According to ML-r2SCAN, the CoAl–6H-SiC (0001) interface has an interface energy of 1.7 J/m².
According to ML-r2SCAN, the Au2Pb–InP (110) interface has an interface energy of 0.4 J/m².
At the ML-r2SCAN level, Pd2B on GaAs(001) shows an interface energy of 0.6 J/m².
According to ML-r2SCAN, the Sc3Si5–Cd2SeTe (110) interface has an interface energy of 0.0 J/m².
At the ML-r2SCAN level, RuAl on InAs(001) shows an interface energy of 1.0 J/m².
According to ML-r2SCAN, the Zn–ZnO (10-10) interface has an interface energy of 0.8 J/m².
According to ML-r2SCAN, the VSi2–AlGaN2 (0001) interface has an interface energy of 1.9 J/m².
According to ML-r2SCAN, the Ta2AlC–Cd2SeTe (001) interface has an interface energy of 0.4 J/m².